ML-DFT (r2SCAN) predicts that Ni₂Zr in P6/mmm has an imaginary part of the relative permittivity at 633 nm of 28.2.
ML-DFT (r2SCAN) predicts that NbAlIr6 in P-6m2 has an imaginary part of the relative permittivity at 633 nm of 30.1.